Surrogate-model predictions

{"compound": "wurtzite GaN", "system": "N_Ga-P_N associate", "method": "ML-HSE", "E_b (E_F = E_v + E_g/2, isolated defects minus complex) [eV]": 1.87}
{"compound": "α-quartz SiO₂", "system": "Fe_Si-v_O associate", "method": "estimated HSE", "E_b (neutral pair from neutral constituents, isolated defects minus complex) [eV]": 2.42}
{"compound": "β-Si3N4", "space_group": "P63/m", "system": "Ga on Si's site next to In on Si's site", "method": "estimated HSE", "E_b (neutral pair from neutral constituents, isolated defects minus complex) [eV]": 0.35}
{"compound": "molybdenite (MoS₂)", "space_group": "P6₃/mmc", "system": "Si_Mo-Ta_Mo associate", "method": "ML-predicted HSE", "E_b (neutral pair from neutral constituents, isolated defects minus complex) [eV]": 0.02}
{"compound": "rutile GeO₂", "system": "Cu_Ge-Hᵢ associate", "method": "surrogate HSE", "E_b ((Cu_Ge–Hᵢ)¹⁻ formed from Cu_Ge²⁻ + Hᵢ¹⁺, isolated defects minus complex) [eV]": 1.61}
{"compound": "2H-WS2", "space_group": "P63/mmc", "system": "Na on W's site next to interstitial Na", "method": "surrogate HSE", "E_b (neutral pair from neutral constituents, isolated defects minus complex) [eV]": 2.45}
{"compound": "β-Ga₂O₃", "system": "La_Ga-Clᵢ associate", "method": "ML-HSE", "E_b ((La_Ga–Clᵢ)¹⁻ formed from La_Ga⁰ + Clᵢ¹⁻, isolated defects minus complex) [eV]": 0.6}
{"compound": "monoclinic ZrO₂", "system": "Be_Zr-La_Zr associate", "method": "ML-estimated HSE", "E_b ((Be_Zr–La_Zr)⁰ formed from Be_Zr¹⁺ + La_Zr¹⁻, isolated defects minus complex) [eV]": 1.74}
{"compound": "Si-I", "system": "Feᵢ-Liᵢ associate", "method": "ML-HSE", "E_b (neutral pair from neutral constituents, isolated defects minus complex) [eV]": 0.17}
{"compound": "w-AlN", "system": "Ta_Al-v_Al associate", "method": "ML-estimated HSE", "E_b (neutral pair from neutral constituents, isolated defects minus complex) [eV]": 6.37}
{"compound": "4H-SiC", "system": "Ni_C-Fᵢ associate", "method": "ML-HSE", "E_b ((Ni_C–Fᵢ)²⁻ formed from Ni_C¹⁻ + Fᵢ¹⁻, isolated defects minus complex) [eV]": 0.38}
{"compound": "sapphire (Al₂O₃)", "system": "Li_Al-Mn_Al associate", "method": "ML-estimated HSE", "E_b ((Li_Al–Mn_Al)²⁻ formed from Li_Al²⁻ + Mn_Al⁰, isolated defects minus complex) [eV]": 0.32}